# Approximate values from a learned model for real and hypothetical materials

Y6Al2SiSe14 (P3) / ML-HSE06 hybrid DFT / ε∞ 7.13
Ba2Mg8Sn9Ge2O32 (P21/m) / ML-HSE06 hybrid DFT / ε∞ 3.43
Li6MnV2O6 (P-3m1) / ML-HSE06 hybrid DFT / ε∞ 3.97
CuAlSn2P4 (I-42m) / ML-r2SCAN and r2SCAN+rVV10 / ε∞ 11.6
Tl2TeS3 (Pnma) / ML-r2SCAN meta-GGA / ε∞ 9.1
scandium zirconate (R-3) / ML-r2SCAN0 / ε∞ 4.12
CsCr3S5 (C2/m) / ML-HSE06 hybrid DFT / ε∞ 7.26
SrV2O4 (Pmmn) / ML-HSE06 hybrid DFT / ε∞ 4.18
HgCdAsBr (Pmma) / ML-HSE06 hybrid DFT / ε∞ 5.87
Ba16Sr7HgU8O48 (Pmn21) / ML-r2SCAN meta-GGA / ε∞ 3.94
Mg5Bi2W3N6O23 (P21) / ML-r2SCAN meta-GGA / ε∞ 3.62
MnPtF6 (R-3) / ML-HSE06 hybrid DFT / ε∞ 2.90
Cs4K2CuTi2O8 (P42/mnm) / ML-r2SCAN and HSE06 / ε∞ 2.98
Lu3AsS3 (Cm) / ML-r2SCAN meta-GGA / ε∞ (r2SCAN) 7.60
KIn3As2Se2 (I-4m2) / ML-r2SCAN and r2SCAN+rVV10 / ε∞ 8.1
LuAlWO6 (P-31c) / ML-HSE06 hybrid DFT / ε∞ 4.12
SrBi2NiSe5 (P21/c) / ML-r2SCAN and r2SCAN+rVV10 / ε∞ 12.2
Pb3ZrO5 (P21/c) / ML-r2SCAN meta-GGA / ε∞ 5.49
lithium aluminate (P63/mmc) / ML-r2SCAN meta-GGA / ε∞ 2.91
Lu3Zn2CuSn3O13 (Pc) / ML-r2SCAN meta-GGA / ε∞ (r2SCAN) 4.54
KSi5As2P (Pc) / ML-HSE06 hybrid DFT / ε∞ 8.3
ScSbHfO6 (P212121) / ML-r2SCAN meta-GGA / ε∞ (r2SCAN) 4.26
K2NaPuBr6 (P21/c) / ML-r2SCAN+U+rVV10 and HSE06 / ε∞ 2.76
AlTl2Ag4BSe8 (Pmn21) / ML-r2SCAN meta-GGA / ε∞ (r2SCAN) 9.7
LiTlPaS3 (P-1) / ML-r2SCAN meta-GGA / ε∞ 6.26
Tl14Sn7WO24 (P-1) / ML-HSE06 hybrid DFT / ε∞ 5.45
Mg2Mn3FeF12 (P42/mnm) / ML-HSE06 hybrid DFT / ε∞ 2.15
Ag2CdGeTe4 (I-4) / ML-r2SCAN meta-GGA / ε∞ (r2SCAN) 11.7
CaThI6 (C2/c) / ML-r2SCAN meta-GGA / ε∞ (r2SCAN) 4.07
Ba24NiV7O40 (P-4m2) / ML-r2SCAN+U and HSE06 / ε∞ 3.87
Si18S35 (P1) / ML-HSE06 hybrid DFT / ε∞ 4.55
K3Mg2US6 (C2/m) / ML-r2SCAN meta-GGA / ε∞ 4.56